These calculated values have been blurred a little, so none is exact

approximate HSE predicts that the Sr-Ti pair (Sr_Hf–Ti_Hf) in HfO₂ [Pca2₁, no. 29] (remark: the host may rearrange around Sr_Hf–Ti_Hf(0)) has a pairing energy (positive = bound) for neutral defects of 1.19 eV.